ML-r2SCAN+rVV10 predicts that GdHCl2(0001) surface [P63/mmc, #194] has an ionization potential of 7.7 eV.

ML-r²SCAN gives ZnScInO4(001) surface [Imma, #74] an ionization potential of 6.1 eV.

ML-r2SCAN+rVV10 predicts that EuTb2S4(103) surface [I-42d, #122] (remark: 4f levels left out) has an ionization potential of 3.3 eV.

ML-r2SCAN+U predicts that ZnGa2S4(311) surface [Fd-3m, #227] has an ionization potential of 6.1 eV.

ML-r²SCAN gives MnSeBr2(100) surface [C2/c, #15] an ionization potential of 6.1 eV.

ML-r²SCAN gives the (101) surface of Ga24MnTi5O48 [P2/m] an ionization potential of 7.4 eV.

ML-r2SCAN+rVV10 gives BaIBr(001) surface [Pnma, #62] an ionization potential of 6.2 eV.

ML-r²SCAN predicts that KScS2(10-14) surface [R-3m, #166] has an ionization potential of 4.9 eV.

ML-r2SCAN+rVV10 gives Sb4SiSe8(100) surface [F-43m, #216] an ionization potential of 5.1 eV.

ML-r²SCAN predicts that NaTl4Cl5(100) surface [C2/m, #12] has an ionization potential of 5.6 eV.

ML-r²SCAN predicts that ClF5(120) surface [I4, #79] has an ionization potential of 9.5 eV.

ML-r2SCAN+U predicts that the (110) surface of Ti2V3O10 [Pmn21] has an ionization potential of 5.9 eV.

ML-r²SCAN gives AgAu2NbSe4(001) surface [P-42m, #111] an ionization potential of 4.3 eV.

ML-r2SCAN+rVV10 gives Zn2SnAs2O6(0001) surface [P-3m1, #164] an ionization potential of 5.4 eV.

ML-r²SCAN gives the (342) surface of NaBi(SO4)2 [P1] an ionization potential of 7.6 eV.

ML-r2SCAN+rVV10 predicts that RaLu2Se4(100) surface [Pnma, #62] has an ionization potential of 4.2 eV.

ML-r2SCAN+rVV10 predicts that Li8SbO6(101) surface [P-1, #2] has an ionization potential of 3.2 eV.

ML-r2SCAN+rVV10 gives Ba2SiTiO6(100) surface [I-4m2, #119] an ionization potential of 5.8 eV.

ML-r²SCAN predicts that the (100) surface of RbNaVTe3 [P4mm] has an ionization potential of 4.2 eV.

ML-r2SCAN+D4 gives Tb3InSe6(110) surface [Pnnm, #58] (remark: 4f levels left out) an ionization potential of 5.5 eV.

ML-r2SCAN+rVV10 gives BaAuTe(11-24) surface [P63/mmc, #194] an ionization potential of 3.7 eV.

ML-r²SCAN predicts that the (0001) surface of KNbMoO6 [P3] has an ionization potential of 6.0 eV.

ML-r²SCAN gives RbSiS(100) surface [Pnma, #62] an ionization potential of 3.0 eV.

ML-r²SCAN gives Rb3AuO(011) surface [Pnma, #62] an ionization potential of 2.3 eV.

ML-r²SCAN predicts that KAgThS3(010) surface [Cmcm, #63] has an ionization potential of 3.7 eV.

ML-r²SCAN gives Sr3HfO5(100) surface [P4/ncc, #130] an ionization potential of 3.7 eV.

ML-r²SCAN gives NiSiSe3(110) surface [C2/m, #12] an ionization potential of 5.8 eV.

ML-r2SCAN+rVV10 gives ZrSiTe4(010) surface [Cmc21, #36] an ionization potential of 4.8 eV.

ML-r²SCAN predicts that the (001) surface of ZnAs2 [P41212] has an ionization potential of 5.1 eV.

ML-r²SCAN gives Ca2LaTaO6(010) surface [Pc, #7] an ionization potential of 5.9 eV.

ML-r²SCAN predicts that Fr4Hg3ZnIn2Al2Te12(001) surface [C2/c, #15] has an ionization potential of 4.6 eV.

ML-r²SCAN gives the (40-41) surface of Na3YS3 [R-3] an ionization potential of 4.8 eV.